Estimated by a model fitted to DFT

formula & space group & system & theory & migration barrier [eV] \\
\hline
magnesium oxide & - & diffusion of interstitial Mn, +3 charge state & estimated r2SCAN & 1.16 \\
diamond-cubic carbon & - & C-vacancy-assisted migration of C-site Ga, neutral & ML-estimated HSE06 & 9.43 \\
4H-silicon carbide & - & C-vacancy-assisted migration of C-site O, -2 charge state & ML-predicted r2SCAN & 3.89 \\
rhombohedral lanthanum aluminate & - & diffusion of interstitial vanadium, +2 charge state & surrogate r2SCAN & 2.33 \\
cadmium telluride & - & Te-vacancy-assisted migration of Te-site F, +3 charge state & ML-predicted r2SCAN & 1.15 \\
indium phosphide & - & diffusion of interstitial Cd, +2 charge state & surrogate r2SCAN & 0.81 \\
zircon-type hafnium silicate & - & diffusion of interstitial Cd, +1 charge state & estimated r2SCAN & 0.2 \\
TiO2 & P42/mnm & Ba migration by the interstitial mechanism, rutile, charge +2 & ML-predicted r2SCAN & 1.59 \\
orthorhombic disilicon dinitride oxide & - & diffusion of interstitial C, neutral & ML-predicted r2SCAN & 1.23 \\
HfO2 & P21/c & N migration by the interstitial mechanism, monoclinic, charge +1 & estimated r2SCAN & 2.25 \\
orthorhombic nickel monosilicide & - & Si-vacancy-assisted migration of Si-site I & ML-predicted r2SCAN & 1.82 \\
SiO2 & P3221 & I migration by the interstitial mechanism, α-quartz, charge -1 & surrogate r2SCAN & 0.37 \\
CaF2 & Fm-3m & Br migration by the vacancy mechanism, fluorite-type, on F's site, paired with a vacancy of F, charge -1 & ML-r2SCAN & 2.88 \\
Au & Fm-3m & Pd migration by the vacancy mechanism, fcc, on Au's site, paired with a vacancy of Au & ML-predicted r2SCAN & 0.54 \\
ZrO2 & P42/nmc & Cr migration by the interstitial mechanism, tetragonal, charge 0 & ML-estimated r2SCAN & 1.84 \\
aluminum nitride & - & diffusion of interstitial Mn, +3 charge state & ML-predicted r2SCAN & 2.21 \\